Rough figures, taken from calculations and perturbed at random

approximate HSE06 gives Sb on Si's site next to Zn on Si's site in Si-I a position of the 0/-1 level above the VBM of 0.43 eV.

approximate HSE06 gives the first-neighbour pair formed by a single As atom replacing Si and a vacant C site in 4H-SiC an energy lowering upon pairing, As_Si(+1) + v_C(0) → As_Si–v_C(+1) of 1.23 eV.

approximate HSE06 predicts that the nearest-neighbour pair of C occupying one Al site and C occupying one O site in α-Al2O3 (remark: a level of C_Al–C_O may be missing) has a -1/-3 thermodynamic level below the CBM of 2.06 eV.

approximate HSE06 gives the V_N defect adjacent to a single C atom replacing Ga in wurtzite GaN (remark: C_Ga–v_N can rearrange into a lower defect) a charge-conserving binding energy for C_Ga(+1) + v_N(-1) → C_Ga–v_N(0) of 1.78 eV.

approximate HSE06 gives N on O's site next to Ta on Zr's site in monoclinic ZrO2 [P21/c] a binding energy of the -1 complex of 0.04 eV.

approximate HSE06 gives Hf on Ge's site next to P on Ge's site in quartz-type GeO2 (remark: the host may rearrange around Hf_Ge–P_Ge(-1)) a position of the +1/-1 level above the VBM of 4.97 eV.

approximate HSE06 gives phosphorus substituting for silicon in alpha-quartz SiO2 a thermodynamic charge transition level (+1/-1) from the valence band of 5.73 eV.

approximate HSE06 gives the Zr-on-Hf substitution in the first coordination shell of Sr substituting for Hf in monoclinic HfO2 (remark: the host may rearrange around Sr_Hf–Zr_Hf(+2); the host may rearrange around Sr_Hf–Zr_Hf(+1)) a transition level above valence band (+2/+1) of 0.48 eV.

approximate HSE06 predicts that Ge on Al's site next to a vacancy of Al in wurtzite AlN (remark: v_Al can rearrange into a lower defect) has a charge-conserving binding energy for Ge_Al(+1) + v_Al(-1) → Ge_Al–v_Al(0) of 0.49 eV.

approximate r2SCAN predicts that the interstitial Pt atom, q = 0 in GaAs [F-43m] (zinc-blende) has an energy barrier for diffusion (excluding formation) (in all three dimensions) of 0.04 eV.

approximate HSE06 gives a complex of the F_O substitutional defect and Li occupying one Ga site at nearest-neighbour separation in beta-Ga2O3 [C2/m] a neutral complex dissociation energy of 4.11 eV.

approximate HSE06 gives substitutional Ta on the W sublattice next to a vacancy on the Se site in bulk 2H-WSe2 a binding energy (positive if they attract) (Fermi level at the valence band's top) of 0.07 eV.

approximate HSE06 predicts that a nearest-neighbor pair of a Si_N substitution and magnesium in place of one silicon atom in β-Si3N4 has a charge-conserving binding energy for Mg_Si(-2) + Si_N(+1) → Mg_Si–Si_N(-1) of 0.61 eV.